Estimated by a model fitted to DFT

ML-predicted DFT-HSE06 run on α-alumina, substitutional Ga impurity at the Al site adjacent to a substitutional Sn impurity at the Al site finished: pair binding energy (neutral pair from neutral constituents, energy cost of separating the pair) = 0.03 eV
estimated DFT-HSE06 run on α-quartz silica, O on the Si site adjacent to a substitutional Zr impurity at the Si site finished: pair binding energy (O_Si^+1 + Zr_Si^0 ⇌ (O_Si–Zr_Si)^+1, energy cost of separating the pair) = 1.01 eV
ML-estimated DFT-HSE06 run on anatase TiO2 in I41/amd, Sb on Ti's site next to Sr on Ti's site finished: pair binding energy (Sb_Ti^+1 + Sr_Ti^-2 ⇌ (Sb_Ti–Sr_Ti)^-1, energy cost of separating the pair) = 0.16 eV
ML-predicted DFT-HSE06 run on monoclinic ZrO2 in P21/c, Hf on Zr's site next to interstitial Cl finished: pair binding energy (Hf_Zr^0 + Cl_i^-1 ⇌ (Hf_Zr–Cl_i)^-1, energy cost of separating the pair) = 0.12 eV
estimated DFT-HSE06 run on β-gallium oxide in C2/m, substitutional F impurity at the O site adjacent to Cr at an interstitial site finished: pair binding energy (E_F at midgap, energy cost of separating the pair) = -0.78 eV
ML-estimated DFT-HSE06 run on 2H-tungsten diselenide, substitutional Re impurity at the W site adjacent to a substitutional Re impurity at the W site finished: pair binding energy (Re_W^+1 + Re_W^+1 ⇌ (Re_W–Re_W)^+2, energy cost of separating the pair) = -0.48 eV
ML-estimated DFT-HSE06 run on alpha-SnO in P4/nmm, Ga on Sn's site next to interstitial Na finished: pair binding energy (Ga_Sn^-1 + Na_i^+1 ⇌ (Ga_Sn–Na_i)^0, energy cost of separating the pair) = 0.42 eV
ML-predicted DFT-HSE06 run on cubic Sc2O3 in Ia-3, interstitial Co next to interstitial Co finished: pair binding energy (neutral pair from neutral constituents, energy cost of separating the pair) = 0.5 eV
ML-DFT-HSE06 run on monoclinic hafnium oxide in P2_1/c, C at an interstitial site adjacent to H at an interstitial site finished: pair binding energy (C_i^0 + H_i^+1 ⇌ (C_i–H_i)^+1, energy cost of separating the pair) = 0.82 eV
ML-predicted DFT-HSE06 run on ordered Hf0.5Zr0.5O2 in Pc, substitutional Se impurity at the O site adjacent to a Hf vacancy defect, an ordered alloy finished: pair binding energy (E_F at midgap, energy cost of separating the pair) = 2.24 eV
estimated DFT-HSE06 run on hexagonal lanthanum oxide, substitutional C impurity at the La site adjacent to a substitutional Na impurity at the La site finished: pair binding energy (C_La^+2 + Na_La^0 ⇌ (C_La–Na_La)^+2, energy cost of separating the pair) = 0.85 eV
estimated DFT-HSE06 run on beta-Si3N4 in P63/m, Mg on Si's site next to interstitial K finished: pair binding energy (neutral pair from neutral constituents, energy cost of separating the pair) = 6.01 eV